Please note that all values here are machine-learned estimates of the indicated method's results, not actual calculations or measurements. Some random noise has been added.

At the surrogate HSE06 hybrid DFT level, the sequential binding energy (energy with which the preformed neutral cluster holds one further neutral interstitial) for interstitial zirconium held at the dopant-decorated vacancy In2V in diamond-cubic germanium (#227) is about 2.2 eV.
Based on surrogate r2SCAN meta-GGA, the segregation energy (dopant energy at the best interface site minus that inside the semiconductor) for a substitutional phosphorus atom at the SiGe (110) face beneath a layer of Re (remark: an idealized interface) is estimated at about -1.4 eV.
Turning to the Au_Si-Ag_i complex in zinc-blende Si0.5Ge0.5 (F-43m, ordered arrangement of the alloy atoms), the surrogate HSE06 hybrid DFT Eb (neutral pair from neutral constituents, positive if bound) amounts to 1.2 eV.
For the binding energy of the complex (positive if bound) for neutral pair from neutral constituents of a defect pair of manganese replacing silicon and fluorine replacing germanium in zinc-blende Si$_{0.5}$Ge$_{0.5}$ (F$\bar{4}$3m, cubic, an ordered alloy), surrogate HSE06 hybrid DFT yields 2.34 eV.
Evaluating the work of separation for the Pd (001)/PtCoO2 (11-20) (delafossite type) interface with 3.5e14 atoms/cm² of oxygen (remark: this method has passed no lab check, and failed one on pairs that react) with surrogate r²SCAN+rVV10 gives 2.3 J/m2.
What does surrogate r2SCAN meta-GGA give for the minimum segregation energy (interface minus semiconductor interior, at the most favourable site) of Ca5Ge3 (relaxed from COD 1525750) on SiGe (001) with tungsten at an interstitial site at the interface (remark: an idealized interface)? -0.8 eV.
Surrogate HSE06 hybrid DFT puts the pair binding energy (neutral defects, isolated defects minus complex) for Mg on Si's site next to interstitial Pd in diamond cubic Si (Fd-3m) at 2.2 eV.
Surrogate r²SCAN+rVV10 | the Au (111)-on-Ta2Si (112) (CuAl2 type) interface carrying 11.4 atoms of chlorine per square nanometre (remark: this method has passed no lab check, and failed one on pairs that react) | relaxed film-substrate work of separation | 0.6 J/m2
Applied to the fluorine interstitial at the buried interface of Pd (fcc)-covered SiGe (110) (remark: an idealized interface), surrogate r2SCAN meta-GGA gives the minimum segregation energy (interface minus semiconductor interior, at the most favourable site) as -1.2 eV.
What does surrogate HSE06 hybrid DFT give for the E_bind (neutral defects, > 0 is attractive) of P_Ge-Cr_i in diamond-cubic germanium (Fd-3m, #227)? 0.79 eV.
The short answer is that the surrogate HSE06 hybrid DFT binding energy (positive if they attract) (between neutral defects) for Cu on C's site next to interstitial Zn in C (Fd-3m) is about 5.4 eV.
For the Al (001)-on-VN (001) (rock salt type) interface carrying nitrogen impurities at 1.2e15 cm⁻² (remark: this method has passed no lab check, and failed one on pairs that react), surrogate r²SCAN+rVV10 gives the relaxed work of adhesion as 0.2 J/m2.
